Estimates, from a fitted model

For each compound: ML-estimated fundamental band gap [eV]; ML-estimated linear thermal expansivity [10⁻⁶ K⁻¹]
GdSbPt: 0.20 10
LiP5S8 (P2_1/c): 2.70 23
TbNdN2: 1.32 9
RbZn2BBr1.98F0.02O3 (R32): 5.94 19
EuBi2Cl0.85Br0.15O4: 2.10 13
Dy2Cd2SiP2S12: 2.80 11
LiHgPS3: 2.67 18
Er0.49Lu0.51VO4: 3.65 4.6